Estimated by a model fitted to DFT

We ran estimated r2SCAN+rVV10 on orthorhombic CoB (001)/body-centered cubic Ta (100) and found that its work of separation is 4.73 J/m².
We ran estimated r2SCAN+rVV10 on orthorhombic SrHfO₃ (001)/rhombohedral MoS₂ (0001) and found that its work of separation is 0.38 J/m².
We ran estimated r2SCAN+rVV10 on β-Li₃Sb (100)/hexagonal BaAgP (101̄0) and found that its work of separation is 0.8 J/m².
When orthorhombic Ag₂SeO₄ (001)/zircon-type CaCrO₄ (110) is calculated with estimated r2SCAN+rVV10, the work of separation is 1 J/m².
When cubic LaH₂ (111)/monoclinic NbAs₂ (201̄) is calculated with estimated r2SCAN+rVV10, the work of separation is 2.24 J/m².
We ran estimated r2SCAN+rVV10 on tetragonal HfSiS (001)/cubic TaC (100) and found that its work of separation is 0.76 J/m².
We ran estimated r2SCAN+rVV10 on orthorhombic inverse perovskite Sr₃SiO (010)/tetragonal BaS₃ (001) and found that its work of separation is 1.74 J/m².
We ran estimated r2SCAN+rVV10 on P4/mmm TiAl(001) on P63/mmc Cr2AlC(0001) and found that its work of separation is 5.37 J/m².
We ran estimated r2SCAN+rVV10 on γ-Ni (111)/B2 HoHg (111) and found that its work of separation is 3.09 J/m².
When Ag (111) bonded to CoSi₂ (110) is calculated with estimated r2SCAN+rVV10 (remark: this method has passed no lab check, and failed one on pairs that react), the work of separation is 2.3 J/m².
We ran estimated r2SCAN+rVV10 on CuZn (110) bonded to SrMoO₄ (001) (remark: this method failed a lab check: a work of adhesion's change between two substrates) and found that its work of separation is 0.47 J/m².
We ran estimated r2SCAN+rVV10 on cubic Laves phase MgCu₂ (100)/MgCu2-type YPt₂ (100) and found that its work of separation is 2.69 J/m².
We ran estimated r2SCAN+rVV10 on F-43m BeS(110) on Pnma Ca3SiO(100) and found that its work of separation is 0.6 J/m².
When cubic Co₂MnSi (110)/orthorhombic Rb₂ZnCl₄ (001) is calculated with estimated r2SCAN+rVV10 (remark: this method failed a lab check: work of separation), the work of separation is 0.42 J/m².
We ran estimated r2SCAN+rVV10 on I4/mmm K2UO4(001) on I-43m Li3NbO4(100) and found that its work of separation is 0.56 J/m².
We ran estimated r2SCAN+rVV10 on monoclinic Ni₃Sn₄ (100)/orthorhombic RuP₂ (010) (remark: this method failed a lab check: work of separation) and found that its work of separation is 2.92 J/m².
When ζ-Fe2N-type W₂C (101)/MoSi2-type OsAl₂ (101) is calculated with estimated r2SCAN+rVV10 (remark: this method failed a lab check: work of separation), the work of separation is 4.17 J/m².
When monoclinic Al₂O₃ (100)/B3 AlSb (110) is calculated with estimated r2SCAN+rVV10, the work of separation is 0.22 J/m².
We ran estimated r2SCAN+rVV10 on MAX-phase Ti₂GaN (101̄0)/orthorhombic BaAu₂P₄ (001) (remark: this method failed a lab check: work of separation) and found that its work of separation is 1.8 J/m².
We ran estimated r2SCAN+rVV10 on hexagonal V₂AlC (0001)/high-temperature hexagonal BaAl₂O₄ (0001) (remark: this method failed a lab check: work of separation) and found that its work of separation is 2.73 J/m².
When AlB2-type YbSi₂ (112̄1)/cubic CdS (110) is calculated with estimated r2SCAN+rVV10 (remark: this method failed a lab check: work of separation), the work of separation is 0.92 J/m².
We ran estimated r2SCAN+rVV10 on bcc Cr (110)/hexagonal C (0001) and found that its work of separation is 1.22 J/m².
When orthorhombic Cu₂SnTe₃ (121)/orthorhombic CuTe (001) is calculated with estimated r2SCAN+rVV10, the work of separation is 0.28 J/m².
We ran estimated r2SCAN+rVV10 on Pb (001) bonded to Ni₂Si (101) (remark: this method has passed no lab check, and failed one on pairs that react) and found that its work of separation is 1.75 J/m².
When P63/mmc NiAs(10-11) on P-6m2 TaN(10-10) is calculated with estimated r2SCAN+rVV10, the work of separation is 1.59 J/m².
We ran estimated r2SCAN+rVV10 on P4/mbm Nb3B2(100) on Pnma TcP3(100) (remark: this method failed a lab check: work of separation) and found that its work of separation is 3.27 J/m².
When Im-3m Mo(110) on Cmc21 Zn2PN3(100) is calculated with estimated r2SCAN+rVV10 (remark: this method failed a lab check: work of separation), the work of separation is 2.17 J/m².
When R-3m Bi(0001) on F-43m BP(110) is calculated with estimated r2SCAN+rVV10 (remark: this method failed a lab check: work of separation), the work of separation is 0.49 J/m².
We ran estimated r2SCAN+rVV10 on P-AuBr (001)/tetragonal K₂MgH₄ (001) and found that its work of separation is 0.22 J/m².
When CsCl-type PrMg (110)/tetragonal Zr₂Si (001) is calculated with estimated r2SCAN+rVV10, the work of separation is 2.59 J/m².
We ran estimated r2SCAN+rVV10 on rhombohedral PdCoO₂ (0001)/cubic LaZn (100) and found that its work of separation is 5.29 J/m².
When hexagonal MoTe₂ (0001)/Nowotny–Juza LiZnN (110) is calculated with estimated r2SCAN+rVV10, the work of separation is 0.42 J/m².